Pd2B/AlP(110) contact
functional: ML-r²SCAN
interface energy E_int: 0.61 J/m^2

AuCr3O8 (C2/m)
functional: ML-r2SCAN+U and HSE06
static εr: 7.8

hexagonal Mn16Co7Si2Ge (P6_3/mmc, hexagonal)
functional: ML-r²SCAN
predicted band gap Eg: 0.00 eV

(10-11) trigonal ZrSnW2N6 surface (P3, trigonal)
functional: an ML model of the study of adsorption in HSE06+D4 (starting from r2SCAN's structures)
H adsorption energy (HSE06+D4): -0.89 eV

glassy Hf19.2Mg10.7Si7O63.1
functional: ML-r2SCAN+rVV10
remark: a learned potential made the glass
modulus of elasticity: 129 GPa

(105) tetragonal K2BeSnSe4 surface (I-4, tetragonal)
functional: an ML model of the study of adsorption in HSE06+D4 (starting from r2SCAN+rVV10's structures)
O adsorption energy (HSE06+D4): 0.81 eV

monoclinic AuAl8B5 (C2/m, monoclinic)
functional: ML-r²SCAN
plasma energy ħω_p: 3.86 eV

Zn(0001)/1L ZrSe2 contact
functional: ML-r2SCAN+rVV10 with HSE06 band edges
remark: this method failed a lab check
electron Schottky barrier: 0.25 eV

Fd-3m ZrW2(100) covered by P4_2/mnm IrO2(110)
functional: ML-r2SCAN+rVV10
remark: this method failed a lab check
work per unit area to separate the interface into two free surfaces: 5.70 J/m^2

monoclinic rubidium scandium double tungstate (RbScW2O8) (Cm, monoclinic)
functional: ML-HSE06
predicted band gap Eg: 4.94 eV

monoclinic NiPdSb (P2_1/m, monoclinic)
functional: ML-r²SCAN
plasma energy ħω_p: 4.94 eV

orthorhombic ordered In0.5Al0.5N (Pna2_1, orthorhombic), Zn-on-In substitution
functional: ML-HSE06
remark: further charges may be stable
ε(0/1-) − Ev: 0.55 eV

tetragonal ordered InAs0.8P0.2 (I-4, tetragonal)
functional: ML-r²SCAN
remark: without LO-TO splitting
maximum zone-center phonon frequency (no LO-TO splitting): 293 cm-1

(100) orthorhombic TaGaAl surface (Amm2, orthorhombic)
functional: ML-r²SCAN
F adsorption energy (r2SCAN): -1.46 eV

amorphous B68H24Si4O4 at 2.177 g/cm³
functional: ML-r2SCAN+rVV10
remark: a learned potential made the glass
energy of formation: 0.01 eV per atom

amorphous In50Zn48Sn2 oxide
functional: ML-r2SCAN+rVV10
remark: a learned potential made the glass
mass per unit volume: 6.38 g/cm^3

HfNb14N3 (R-3)
functional: ML-r²SCAN
electrical resistivity at 300 K: 93 μΩ-cm

orthorhombic Sr2Ni3Sn5 (Ibam, orthorhombic)
functional: ML-r²SCAN
formation energy: -0.44 eV per atom

trigonal Cs2K2CeMnF9 (P-3m1, trigonal)
functional: ML-r2SCAN+U
formation energy: -3.36 eV per atom

tetragonal CuCa (P4/mmm, tetragonal)
functional: ML-r²SCAN
ħω_p (r²SCAN): 6.24 eV

Fm-3m BaS(100)/Pmn2_1 Cu2CdSiS4(110) heterostructure
functional: ML-r2SCAN+rVV10 with HSE06 band edges
valence band offset of the film with respect to the substrate: -0.49 eV

Ga0.5In0.5Sb/In0.5625Al0.4375As0.75Sb0.25 interface, pseudomorphic on GaSb(001)
functional: ML-HSE06 + spin-orbit coupling
remark: this method failed a lab check
conduction band offset of the second layer with respect to the first layer: -0.20 eV

(1-10) triclinic CeB2O4Cl surface (P-1, triclinic)
functional: ML-RPBE
H adsorption energy (RPBE): 0.39 eV

Sn2MoO7 (P-1)
functional: ML-r²SCAN
electronic part of the relative permittivity (εel): 4.75